compound & theory & remark & electron barrier from the first layer into the second [eV] \\
\hline
GaSb0.4375As0.5625/Zn0.6875Cd0.3125Se0.8125Te0.1875 interface grown on InP(001) & ML-HSE06 with spin–orbit coupling & this method failed a lab check & -0.02 \\
Zn0.1875Cd0.8125Te/In0.25Al0.25Ga0.5As on InP(001) & ML-HSE06 with spin–orbit coupling & this method failed a lab check & -0.42 \\
Ga0.375In0.625As/Ga0.6875Al0.3125As interface grown on Ge(110) & ML-HSE06 with spin–orbit coupling & this method failed a lab check & 0.64 \\
In0.75Ga0.25As0.875Sb0.125/Ga0.9375Al0.0625Sb interface grown on InAs(001) & ML-HSE06 with spin–orbit coupling & this method failed a lab check & 0.91 \\
Ga0.875In0.125As/In0.625Al0.25Ga0.125P interface grown on Cd0.875Mg0.125S(001) & ML-HSE06 with spin–orbit coupling & this method failed a lab check & 0.50 \\
Cd0.75Zn0.25Se/indium phosphide interface grown on Zn0.625Cd0.375Se(001) & ML-HSE06 with spin–orbit coupling & this method failed a lab check & 0.24 \\
Al0.0625In0.9375As/AlSb0.75As0.25 interface grown on InAs0.6875Sb0.3125(001) & ML-HSE06 with spin–orbit coupling & this method failed a lab check & 1.14 \\
Ge0.5Si0.5/Ge0.5625Si0.4375 interface grown on GaAs(001) & ML-HSE06 with spin–orbit coupling & this method failed a lab check & 0.06 \\